None of the values below was calculated or measured; each is a machine-learned estimate of what the named method would yield. Some random noise has been added.

Method: surrogate HSE06; property: pair binding energy (> 0 is attractive) for neutral pair from neutral constituents; structure: the silicon-silicon pair (SiCe–SiO) in ceria (cerium(IV) oxide); value: about 5.0 eV.
The binding energy (neutral pair from neutral constituents, isolated defects minus complex) obtained with surrogate HSE06 for the (Br_Te–C_Te) defect complex in ZnTe is 1.9 eV.
The surrogate HSE06 value of the binding energy Eb for neutral defects (energy released on pairing) for silver replacing boron paired with a vacant arsenic site in cubic AsB is 3.8 eV.
At the surrogate HSE06 level, the E_bind (energy cost of separating the pair) for neutral defects for a vacancy of As next to Sb on Ga's site in CuAu-I ordered InGaAs2 (P-4m2, an ordered alloy) is 1.78 eV.
Turning to the (Mn_i + H_i) complex in B3 aluminum arsenide, the surrogate HSE06 Eb for neutral defects (> 0 is attractive) amounts to 1.9 eV.
The short answer is that the surrogate HSE06 E_bind (isolated defects minus complex) for neutral pair from neutral constituents for the In_Al–Cr_i complex in wurtzite aluminium nitride (P6_3mc, #186) is 0.90 eV.
What does surrogate HSE06 give for the binding energy (positive if they attract) (between neutral defects) of Br on Sb's site next to interstitial Pd in zinc-blende GaSb (F-43m)? about 1.2 eV.
Evaluating the binding energy of the complex (neutral defects, isolated defects minus complex) for a pair made of a copper-for-hafnium substitution and an iron interstitial defect (Cu_Hf–Fe_i) in monoclinic HZO (HfZrO4) (Pc, monoclinic, an ordered alloy) with surrogate HSE06 gives about 5.42 eV.
